About these data: all values are estimated by a machine-learned model of the named method and are neither calculated nor measured. Some random noise has been added.

In this work, the complex binding energy (sum of the two neutral formation energies minus that of the neutral pair) for the Pd interstitial directly beside a single Ta interstitial in zinc-blende ZnS at the ML-HSE06 level is 1.64 eV.
Q: What is the ML-HSE06 neutral-pair binding energy (positive when the pair is more stable than its separate neutral parts) for zircon, ZrSiO4 with a single Bi atom replacing Zr sitting right next to the vanadium interstitial? A: 2.5 eV.
The ML-HSE06 value of the complex binding energy (sum of the two neutral formation energies minus that of the neutral pair) for a pair of adjacent defects in Sc2O3 comprising one Be atom in place of a host Sc atom and a single Ti interstitial is 5.81 eV.
Our ML-HSE06 estimate of the binding energy (cost of moving the two defects far apart, all species neutral) for a complex of F at an interstitial site and interstitial Pt at nearest-neighbour separation in TiO2 (I41/amd) is 3.1 eV.
When one Se atom in place of a host As atom as a nearest neighbour of the Ga_B substitutional defect in BAs is treated with ML-HSE06, the binding energy (drop in energy from two distant neutral defects to one neutral pair) is about 0.75 eV.
Method: ML-HSE06; property: binding energy (separated minus paired, all defects neutral); structure: N occupying one O site immediately neighbouring the Si-on-O substitution in Cu2O; value: about -0.5 eV.
This section concerns a single Pd interstitial and a single Cu atom replacing W in adjacent positions in the WS2 (P63/mmc) lattice (remark: all defects neutral), whose binding energy in ML-HSE06 is 1.7 eV.
